# Values estimated by a neural network for real and hypothetical materials (not first-principles results)

Q: What does ML-r2SCAN give for IrCo2GaI (space group P4/mmm)?
A: The reflectance at a wavelength of 633 nm is 48 %.

Task: estimate the ML-r2SCAN result for Os6NbTaC2 (space group P4/mmm).
Answer: reflectance at a wavelength of 633 nm 51 %

Task: estimate the ML-r2SCAN result for InYbB4 (space group Pbam).
Answer: reflectance at a wavelength of 633 nm 48 %

Q: What does ML-r2SCAN give for Ni3ZnSc3HfCe (space group P6/mmm)?
A: The reflectance at a wavelength of 633 nm is 55 %.

Q: What does ML-r²SCAN+rVV10 give for ZnGe2Sb2 (space group C2/m)?
A: The reflectance at a wavelength of 633 nm is 49 %.

Q: What does ML-r2SCAN give for AsPPd10W2 (space group C2/m)?
A: The reflectance at a wavelength of 633 nm is 58 %.

Q: What does ML-r2SCAN give for Mg4PtIr3La8 (space group R-3m)?
A: The reflectance at a wavelength of 633 nm is 56 %.

Q: What does ML-r2SCAN give for Pd9Mg3GeC2 (space group P-3m1)?
A: The reflectance at a wavelength of 633 nm is 60 %.